# Estimates from a network trained on simulations for materials that may not exist

Mg8ZnCo3Cu2O16 in P4/mmm by ML-r2SCAN+U => plasma frequency 1.19 eV
Mg2Al6CoCu2 in Pmn21 by ML-r2SCAN => plasma frequency 4.74 eV
BaEuMgAs2 in Cmc21, #36 by ML-r2SCAN+rVV10 => plasma frequency 0.39 eV
Y16Ag4BiP3 in P3m1 by ML-r2SCAN => plasma frequency 1.29 eV